Surrogate-model predictions

baddeleyite-type HfO2, complex of a Na atom occupying a Hf site and a Li_i interstitial by ML-estimated HSE06 → pair binding energy at total charge 0 0.84 eV
4H-SiC (space group No. 186), Cl incorporated on the C sublattice neighboring the vanadium interstitial by ML-estimated HSE → complex binding energy for (Cl$_{C}$-vanadium$_{i}$)$^{4+}$ from Cl$_{C}^{3+}$ + vanadium$_{i}^{+}$ (isolated defects minus complex) -1.01 eV
zinc-blende GaSb, Be occupying one Ga site directly beside Mg substituting for Ga by surrogate HSE06 → binding energy (positive if they attract) (Be_Ga(-1) + Mg_Ga(-1) → Be_Ga–Mg_Ga(-2)) -0.21 eV
wurtzite ZnO, 1NN complex of the Nb-on-Zn substitution with Ag substituting for Zn by surrogate HSE06 → complex binding energy for total charge +1 1.12 eV
wurtzite AlN (space group P63mc), Sc on Al's site next to Y on Al's site by surrogate HSE06 → Fermi-level-dependent binding energy at the valence band's top 0 eV
α-quartz SiO2 (space group P3221), Re on Si's site next to Se on O's site by ML-estimated HSE06 → association energy for Re_Si(-1) + Se_O(0) → Re_Si–Se_O(-1) 1.27 eV
cubic BN, lanthanum on the boron site next to scandium replacing a boron atom by surrogate HSE06 → binding energy when E_F lies at mid-gap 0.21 eV
2H-MoS2 (space group P63/mmc), rhenium at a molybdenum site next to a potassium atom at an interstitial site by estimated HSE06 → binding energy (positive if they attract) (between neutral defects) -0.04 eV
α-Al2O3, 1NN complex of As occupying one O site with Mg on the Al sublattice by ML-predicted HSE06 → fixed-charge binding energy (q = -1) 0 eV
c-Si, nearest-neighbor pair of a H interstitial and interstitial Be by ML-predicted HSE06 → reaction energy gain for Be_i(0) + H_i(+1) → Be_i–H_i(+1) 1.75 eV
rutile TiO2 (space group P42/mnm), lithium replacing a titanium atom paired with substitutional sodium on the titanium sublattice by surrogate HSE06 → binding energy (positive if they attract) (Li_Ti(-1) + Na_Ti(-1) + h⁺ → Li_Ti–Na_Ti(-1)) 1 eV
ZB GaAs, complex of Br substituting for As and a Nb atom occupying a Ga site by ML-estimated HSE06 → binding energy (attraction positive) for Br_As(+2) + Nb_Ga(0) → Br_As–Nb_Ga(+2) 0.5 eV
2H-WS2, complex of a Se_S substitution and a Mn interstitial by ML-predicted HSE06 → pair binding energy at total charge +2 -0.08 eV
cubic BAs (space group F-43m), As on B's site next to Sr on B's site by surrogate HSE06 → binding energy in the neutral charge state 0.98 eV
wurtzite GaN, Li on Ga's site next to interstitial Ga by ML-predicted HSE06 → fixed-charge binding energy (q = +1) 5.58 eV
alpha-BeO, Se on O's site next to Y on Be's site by ML-estimated HSE06 → charge-neutral pair binding energy 1.19 eV
zinc-blende InP (space group F-43m), F_i defect directly beside an interstitial Li atom by ML-HSE06 → binding energy with pair and constituents neutral 1.68 eV
tetragonal SrTiO3, nearest-neighbour pair of the C-on-O substitution and a single W atom replacing Sr by estimated HSE06 → complex binding energy for total charge +6 0.68 eV
rutile GeO2, Ca occupying one Ge site in the first coordination shell of Y occupying one Ge site by surrogate HSE06 → energy released by the reaction Ca_Ge(+1) + Y_Ge(0) → Ca_Ge–Y_Ge(+1) 1.23 eV
hafnon, HfSiO4, Mg on the Hf sublattice in the first coordination shell of Mg occupying one Si site by surrogate HSE06 → pair binding energy (Mg_Hf(-2) + Mg_Si(-1) → Mg_Hf–Mg_Si(-3)) -0.04 eV
zinc-blende ZnS, beryllium interstitial paired with a sodium atom at an interstitial site by ML-predicted HSE06 → binding energy (positive if they attract) (Be_i(0) + Na_i(+1) → Be_i–Na_i(+1)) 0.29 eV
ceria (CeO2) (space group Fm-3m), Ge on Ce's site next to O on Ce's site by surrogate HSE06 → charge-neutral pair binding energy 0.59 eV
monoclinic ZrO2, Se_O substitutional defect in the first coordination shell of N substituting for O by ML-predicted HSE06 → energy released by the reaction N_O(+2) + Se_O(+2) → N_O–Se_O(+4) 0.95 eV
germanium, N_Ge-P_Ge pair by ML-estimated HSE06 → complex binding energy, N_Ge(-1) + P_Ge(+1) → N_Ge–P_Ge(0) 1.1 eV
crystalline InGaZnO4, with Ga and Zn ordered in rows, sodium replacing an indium atom beside iron substituting for gallium by surrogate HSE06 → energy gain upon Fe_Ga(0) + Na_In(-2) → Fe_Ga–Na_In(-2) 0.03 eV
Hf0.5Zr0.5O2 in hafnia's polar orthorhombic form, with Hf and Zr in alternate (001) planes, Fe at a site normally held by Zr and a single Ti atom replacing Hf side by side by surrogate HSE06 → binding energy for Fe_Zr(0) + Ti_Hf(0) → Fe_Zr–Ti_Hf(0) 0.18 eV
bixbyite Y2O3, C on O's site next to interstitial O by surrogate HSE06 → charge-neutral pair binding energy 5.13 eV
cubic In2O3, W on In's site next to W on In's site by estimated HSE06 → neutral-state association energy -0.97 eV
beta-Si3N4 (space group P63/m), single Ti atom replacing Si and substitutional Br on the N site on neighbouring sites by ML-predicted HSE06 → equilibrium binding energy at mid-gap 1.08 eV
MgO (space group Fm-3m), first-neighbour pair formed by S at a site normally held by O and Be occupying one Mg site by ML-predicted HSE06 → binding energy at E_F = the valence band's top 2.21 eV
orthorhombic Si2N2O, complex of chlorine in place of one oxygen atom and fluorine at a nitrogen site by ML-HSE06 → binding energy (positive if they attract) (Cl_O(+1) + F_N(+2) → Cl_O–F_N(+3)) -0.98 eV
zinc-blende GaP, Sb at a Ga site paired with a P_i interstitial by ML-predicted HSE06 → binding energy of the -1 complex 0.72 eV